Estimates, from a fitted model

Columns: ML-estimated fundamental band gap [electron volts]; ML-estimated melting temperature [kelvins]; ML-estimated Debye temperature [K]; ML-estimated dielectric constant ε_∞; ML-estimated volume modulus [GPa]
KCl0.99Br0.01 | 8.3 1025 229 2.18 18
Ho₀.₁Y₀.₉O₁.₄H₀.₂ | 5.1 2292 463 3.92 140
Hf₃Ba₉Ge₂Se₁₉ | 1.7 1528 197 6.0 39
PHgSe | 1.3 775 154 10.6 32
Na0.8Cs0.2CuBO3 | 2.1 1242 377 3.05 53
Cd0.85Zn0.15SiN2 | 3.2 1811 562 4.83 180
CH₅N₂SnCl₃ | 3.4 450 200 3.11 11
In3BP4 | 1.5 1236 345 10.0 80
Cr₃Sb₂Br₄O₄ | 1.7 1057 222 5.2 31
BaSrSO | 3.7 1919 263 4.10 59
Te₆As₂Pb₄O₂₁ | 3.7 1008 234 4.50 45
GaMg₂BSbN₅ | 3.2 1600 560 4.40 130
Fe₃Se₃O₁₀ | 2.5 986 351 4.36 59
Rb₂SnP₂Se₆ | 2.0 813 146 5.8 17
Na₀.₁Li₁.₉O | 6.8 1472 873 2.69 77
Pb₂CdSe₃ | 0.9 1100 176 13.9 50